{"compound": "Al₆SeSF₁₄", "space_group": "P6₃/mmc", "method": "ML-r2SCAN+rVV10", "electron mass (along c) [m_e]": 0.64}
{"compound": "Pb₃GeSe₄", "space_group": "Pmm2", "method": "ML-r2SCAN+rVV10", "electron mass (along c) [m_e]": 0.225}
{"compound": "CuIn5(PO4)6", "space_group": "R3", "method": "ML-r2SCAN+U", "electron mass (along c) [m_e]": 24.2}
{"compound": "CeSbN₂Te", "space_group": "P1̄", "method": "ML-r2SCAN meta-GGA", "electron mass (along c) [m_e]": 5.3}
{"compound": "Cs₂KInSb₂", "space_group": "Ibam", "method": "ML-r2SCAN+rVV10", "electron mass (along c) [m_e]": 0.52}
{"compound": "Cs₂MgBr₄", "space_group": "Pnma", "method": "ML-r2SCAN meta-GGA", "electron mass (along c) [m_e]": 0.38}
{"compound": "ZnVO(AsO₄)", "space_group": "C2/c", "method": "ML-r2SCAN+U", "electron mass (along c) [m_e]": 0.69}
{"compound": "Zr₃Sn₉B₄N₂₀", "space_group": "I4̄m2", "method": "ML-r2SCAN meta-GGA", "electron mass (along c) [m_e]": 0.47}
{"compound": "CsLuTe₂", "space_group": "P6₃/m", "method": "ML-r2SCAN+rVV10", "electron mass (along c) [m_e]": 0.51}
{"compound": "VGaBi5S4IO7", "space_group": "P-1", "method": "ML-r2SCAN meta-GGA", "electron mass (along c) [m_e]": 1.97}
{"compound": "CeTlSi₂Sb₂S₉", "space_group": "P2₁/c", "method": "ML-r2SCAN+rVV10", "electron mass (along c) [m_e]": 5.5}
{"compound": "AcH2Br", "space_group": "P-3m1", "method": "ML-r2SCAN+rVV10", "electron mass (along c) [m_e]": 1.53}
{"compound": "MgThO4", "space_group": "R-3m", "method": "ML-r2SCAN meta-GGA", "electron mass (along c) [m_e]": 4.9}
{"compound": "K2Mg2HF5", "space_group": "P4/mmm", "method": "ML-r2SCAN meta-GGA", "electron mass (along c) [m_e]": 0.82}
{"compound": "K2NpF8", "space_group": "R3", "method": "ML-r2SCAN meta-GGA", "electron mass (along c) [m_e]": 23.1}
{"compound": "SrMg₄(PO₄)₃F", "space_group": "P6₃", "method": "ML-r2SCAN meta-GGA", "electron mass (along c) [m_e]": 0.49}
{"compound": "KMnScF₆", "space_group": "P3̄1c", "method": "ML-r2SCAN+U", "electron mass (along c) [m_e]": 0.88}
{"compound": "RbICl₄", "space_group": "I4/mcm", "method": "ML-r2SCAN+rVV10", "electron mass (along c) [m_e]": 1.35}
{"compound": "AgTaF₆", "space_group": "P4₂/mcm", "method": "ML-r2SCAN meta-GGA", "electron mass (along c) [m_e]": 2.65}
{"compound": "Li₃GeBr₇", "space_group": "P3m1", "method": "ML-r2SCAN+rVV10", "electron mass (along c) [m_e]": 0.56}
{"compound": "H₁₁PbN₃O₃F₆", "space_group": "Pnma", "method": "ML-r2SCAN+rVV10", "electron mass (along c) [m_e]": 1.31}
{"compound": "BaNb₂N₄", "space_group": "Cc", "method": "ML-r2SCAN meta-GGA", "electron mass (along c) [m_e]": 1.59}
{"compound": "K2TiSeTe2", "space_group": "Cmcm", "method": "ML-r2SCAN+rVV10", "electron mass (along c) [m_e]": 0.38}
{"compound": "LiNO₂", "space_group": "P3₁21", "method": "ML-r2SCAN meta-GGA", "electron mass (along c) [m_e]": 6.0}
{"compound": "Sr₂BiV₂O₇(PO₄)", "space_group": "P2₁/c", "method": "ML-r2SCAN meta-GGA", "electron mass (along c) [m_e]": 4.3}
{"compound": "ScPaSi₂O₈", "space_group": "P1̄", "method": "ML-r2SCAN meta-GGA", "electron mass (along c) [m_e]": 27.0}
{"compound": "GeMnF₄", "space_group": "Cmmm", "method": "ML-r2SCAN+U", "electron mass (along c) [m_e]": 0.63}
{"compound": "Lu₂(CN₂)₃", "space_group": "R3̄c", "method": "ML-r2SCAN meta-GGA", "electron mass (along c) [m_e]": 1.15}
{"compound": "Na₄YPu₃S₈", "space_group": "R3̄m", "method": "ML-r2SCAN meta-GGA", "electron mass (along c) [m_e]": 20.3}
{"compound": "Sr₂NbN₃", "space_group": "Cmc2₁", "method": "ML-r2SCAN meta-GGA", "electron mass (along c) [m_e]": 0.74}
{"compound": "BaGaInS4", "space_group": "P4/nbm", "method": "ML-r2SCAN+rVV10", "electron mass (along c) [m_e]": 0.31}
{"compound": "Ag₂U₃S₈", "space_group": "C2/m", "method": "ML-r2SCAN+rVV10", "electron mass (along c) [m_e]": 4.2}